## orthorhombic ZrSc$_5$N$_4$ in Immm, no. 71
ML-DFT-r2SCAN results
reflectivity at 650 nm: 48.5 %

## orthorhombic Al$_4$ZrBa$_3$ in Pmmn, no. 59
ML-DFT-r2SCAN results
reflectivity at 650 nm: 51.1 %

## monoclinic Al$_5$Pt$_2$Fe$_4$ in P2/m, no. 10
ML-DFT-r2SCAN results
J$_s$: 0.158 T

## orthorhombic Al$_2$InPt in Cmcm, no. 63
ML-DFT-r2SCAN results
minimum unscreened plasma frequency: 4.55 eV